Yb2CuGe2 in P4/mbm | ML-r²SCAN | plasma frequency: 2.62 eV
CsCr2O4 in Pbcm | ML-r2SCAN, from the Fermi surface | average plasma frequency ωp: 0.88 eV